Estimates for ideal, clean interfaces

ML-r²SCAN+rVV10 run on Fm-3m Pb(100) on P63mc CdS(11-20) (remark: this method failed a lab check: work of separation) finished: separation work = 0.47 J/m^2
ML-r²SCAN+rVV10 run on R-3c Cr2O3(0001) on R-3c AlF3(0001) finished: separation work = 0.99 J/m^2